ML-r2SCAN+rVV10, quasi-harmonic to first order predicts that orthorhombic KIn2AgTeSe3 (Pnma) has a direction-averaged linear expansion coefficient αL(300 K) computed with the r2SCAN functional of 16.3 10⁻⁶/K.
ML-r²SCAN predicts that the (211) facet of cubic LiBa6Mg23 (Fm-3m) has a surface formation energy of 0.64 J/m^2.